# A fitted model's guesses for known or invented materials (not calculations)

Formula	Symmetry	Method	Atomisation energy per atom including spin-orbit effects [eV/atom]
Co$_5$Ni$_{12}$Sb$_5$Pt$_{18}$	P4/mmm, No. 123	ML-DFT-r2SCAN	4.75